According to ML-DFT (r2SCAN), amorphous Zr23Co31Al18Ta28 (remark: a learned potential made the glass; the modulus is about 15% above a fully relaxed glass's) has a modulus of elasticity in tension of 123 GPa.

At the ML-r²SCAN+rVV10 with HSE06 band edges level, a sodium chloride (100)/RbDyS2(11-20) junction, lattice match 2 (remark: 4f levels left out) shows a valence-band offset (NaCl minus RbDyS2) of -2.6 eV.

According to ML-DFT (r2SCAN), the cesium bismuth telluride CsBi2Te3 [P-3m1, no. 164] has a shear modulus G of 11 GPa.

At the ML-r²SCAN+rVV10 level, diplatinum silicide (101) on a niobium ditelluride (20-1) substrate (remark: this method failed a lab check) shows an interfacial work of separation of 1.0 J m⁻².

At the ML-DFT (r2SCAN) level, the MgGa2–Cd2SeTe(110) interface shows a specific interfacial energy of 0.1 J m⁻².

According to ML-DFT (r2SCAN), the (112) facet of intermetallic Pd5SnGa [P4/mmm, no. 123] has a work function φ of 4.7 eV.

According to ML-r²SCAN+rVV10, Rb6OCl4 [R-3c] has a conduction-band effective mass of 0.5 m_0.

At the ML-DFT (r2SCAN) level, amorphous Si67Co33 oxide (remark: a learned potential made the glass) shows a dielectric constant κ (static) of 5.3.